Surrogate-model predictions

P213 RhSi(110) on P-6m2 GaSe(0001)
functional: ML-predicted r²SCAN+rVV10
remark: this method failed a lab check: work of separation
work of separation per unit area: 0.3 J m-2

Imm2 Cu2GeTe3(121) on I4/mcm Mo5Ge3(101)
functional: ML-predicted r²SCAN+rVV10
work of separation per unit area: 2.5 J m-2

Pmmn Ag3Sn(001) grown on Pnnm Pd2B(010)
functional: ML-predicted r²SCAN+rVV10
work of separation per unit area: 2.6 J m-2

Fd-3m NdMg2(110) grown on I4/m Nb5Te4(100)
functional: ML-predicted r²SCAN+rVV10
work of separation per unit area: 1.2 J m-2

Pm-3m TmIn3(110) grown on P4_2/mnm IrO2(110)
functional: ML-predicted r²SCAN+rVV10
work of separation per unit area: 3.6 J m-2

R-3m B(10-11) grown on Fm-3m Li2Se(111)
functional: ML-predicted r²SCAN+rVV10
work of separation per unit area: 1.1 J m-2

Fm-3m Rb2TeCl6(111) grown on P4_2/nmc ZrO2(101)
functional: ML-predicted r²SCAN+rVV10
work of separation per unit area: 0.5 J m-2

Pm-3m HoRh(110) grown on P4/mmm FePt(101)
functional: ML-predicted r²SCAN+rVV10
work of separation per unit area: 3.3 J m-2

Pnma CaH2(100) grown on R-3 SbI3(0001)
functional: ML-predicted r²SCAN+rVV10
work of separation per unit area: 0.3 J m-2

P-4m2 AlInP2(001) [zincblende (100)] grown on P-3m1 CaZn2As2(10-11)
functional: ML-predicted r²SCAN+rVV10
work of separation per unit area: 1.1 J m-2

I4/mmm WSi2(101) grown on I4/mmm Ba2HfS4(110)
functional: ML-predicted r²SCAN+rVV10
remark: this method failed a lab check: work of separation
work of separation per unit area: 1.1 J m-2

Fm-3m Pb(111) grown on R-3m CdCl2(0001)
functional: ML-predicted r²SCAN+rVV10
remark: this method failed a lab check: work of separation
work of separation per unit area: 0.2 J m-2

P6_3/mmc ScTe(10-10) grown on Pm-3m YbPd(111)
functional: ML-predicted r²SCAN+rVV10
work of separation per unit area: 1.3 J m-2

Pm-3m VIr3(110) on Pm-3m TiRe(111)
functional: ML-predicted r²SCAN+rVV10
work of separation per unit area: 6.5 J m-2

Fm-3m ScS(100) grown on Cmcm CrB(111)
functional: ML-predicted r²SCAN+rVV10
work of separation per unit area: 2 J m-2

film of CuZn(110) on rutile-structured SnO2(101)
functional: ML-predicted r²SCAN+rVV10
remark: this method failed a lab check: a work of adhesion's change between two substrates
interface separation energy: 1.8 J m-2